# Predictions of a model fitted to DFT for real and hypothetical materials

ML-r²SCAN+rVV10 gives a film of L21 Co2FeAl (111) on orthorhombic Ca3AsN (110) (remark: this method failed a lab check) a work of separation of 1.99 J/m².
ML-r²SCAN+rVV10 predicts that a film of cubic LaSb (100) on WC-type MoP (10-11) (remark: this method failed a lab check) has a work of separation of 1.95 J/m².
ML-r²SCAN+rVV10 predicts that a film of hexagonal Cr2AlC (0001) on tetragonal MoSi2 (001) (remark: this method failed a lab check) has a work of separation of 4.96 J/m².
ML-r²SCAN+rVV10 predicts that P42/mnm TiO2(110) on Pm-3m CsBr(110) (remark: this method failed a lab check) has a work of separation of 0.41 J/m².
ML-r²SCAN+rVV10 predicts that P2/c Lu2WO6(100) on F-43m YNiBi(100) (remark: this method failed a lab check) has a work of separation of 1.48 J/m².
ML-r²SCAN+rVV10 gives I4/mmm CaO2(001) on Fm-3m MnS(100) (remark: this method failed a lab check) a work of separation of 0.75 J/m².
ML-r²SCAN+rVV10 predicts that a film of hexagonal CdSe (11-20) on monoclinic TaON (11-1) (remark: this method failed a lab check) has a work of separation of 0.56 J/m².
ML-r²SCAN+rVV10 gives F-43m ZnSe(110) on P-3m1 BaMg2As2(0001) (remark: this method failed a lab check) a work of separation of 0.69 J/m².
ML-r²SCAN+rVV10 predicts that a film of cubic Si (100) on antiperovskite Na3OCl (100) (remark: this method failed a lab check) has a work of separation of 1.87 J/m².
ML-r²SCAN+rVV10 gives Im-3m Li(100) on Pnma MoGe2(100), fit 3 (remark: this method failed a lab check) a work of separation of 2.19 J/m².
ML-r²SCAN+rVV10 predicts that a film of cubic TiC (100) on cubic ZrRu (111) (remark: this method failed a lab check) has a work of separation of 3.60 J/m².
ML-r²SCAN+rVV10 gives a film of cubic CdS (110) on kesterite Cu2ZnSnS4 (100) (remark: this method failed a lab check) a work of separation of 0.86 J/m².